# Surrogate-model predictions for materials that may not exist

a-HfO2-Ta2O5-K2O-SiO2 (molar ratio 81.6:7.8:3.9:6.7) / ML-r²SCAN (remark: a learned potential made the glass) / static dielectric constant ε0 16.8
a-CaO-ZrO2-B2O3 (molar ratio 66.7:30.8:2.6) / ML-r²SCAN (remark: a learned potential made the glass) / static dielectric constant ε0 15.8
a-SrO-SiO2-WO3-SnO2 (molar ratio 48:32:10:10) / ML-r²SCAN (remark: a learned potential made the glass) / static dielectric constant ε0 10.4
a-ZrO2-SnO2-ZnO-P2O5 (molar ratio 37.6:26.5:25.4:10.5) / ML-r²SCAN (remark: a learned potential made the glass) / static dielectric constant ε0 14.3
a-N37Si63 (2.332 g/cm3) / ML-r²SCAN (remark: a learned potential made the glass) / static dielectric constant ε0 11.6
amorphous Ge6Te35Se59 / ML-r²SCAN (remark: a learned potential made the glass) / static dielectric constant ε0 18.0
amorphous W40La15Te26Se19 / ML-r²SCAN (remark: a learned potential made the glass) / static dielectric constant ε0 20.0
amorphous Sn46Pd46Si8 oxide / ML-r²SCAN (remark: a learned potential made the glass) / static dielectric constant ε0 14.0
a-Zr50Al31S19 / ML-r²SCAN (remark: a learned potential made the glass) / static dielectric constant ε0 17.5
amorphous HfO2/ZrO2-doped Ga2O3 (10.9 mol% HfO2 and 7.3 mol% ZrO2) / ML-r²SCAN (remark: a learned potential made the glass) / static dielectric constant ε0 12.1
a-Si64N29O7 (2.441 g/cm3) / ML-r²SCAN (remark: a learned potential made the glass) / static dielectric constant ε0 12.3
a-S89La11 / ML-r²SCAN (remark: a learned potential made the glass) / static dielectric constant ε0 8.0
amorphous Zn59In27Si10Ga4 oxide / ML-r²SCAN (remark: a learned potential made the glass) / static dielectric constant ε0 12.7
a-Ge51O33Te10Se6 / ML-r²SCAN (remark: a learned potential made the glass) / static dielectric constant ε0 20.1
amorphous Ta63Co37 oxide / ML-r²SCAN (remark: a learned potential made the glass) / static dielectric constant ε0 17.2
a-ZrO2-SiO2-MgO (molar ratio 65:26:9) / ML-r²SCAN (remark: a learned potential made the glass) / static dielectric constant ε0 16.1
a-As66Te34 / ML-r²SCAN (remark: a learned potential made the glass) / static dielectric constant ε0 22.3
a-Mo42P33H25 (2.272 g/cm3) / ML-r²SCAN (remark: a learned potential made the glass) / static dielectric constant ε0 16.8
amorphous Si81Ge19 oxide / ML-r²SCAN (remark: a learned potential made the glass) / static dielectric constant ε0 4.09
a-C14N10Si76 (2.745 g/cm3) / ML-r²SCAN (remark: a learned potential made the glass) / static dielectric constant ε0 18.1
a-CaO-Al2O3 (molar ratio 70.1:29.9) / ML-r²SCAN (remark: a learned potential made the glass) / static dielectric constant ε0 10.9
a-Si0.73Mg0.27O0.94N0.53 / ML-r²SCAN (remark: a learned potential made the glass) / static dielectric constant ε0 7.37
a-Y0.67Zr0.33O0.96N0.47 / ML-r²SCAN (remark: a learned potential made the glass) / static dielectric constant ε0 22.3
a-La0.95Zr0.05O1.31N0.15 / ML-r²SCAN (remark: a learned potential made the glass) / static dielectric constant ε0 27.2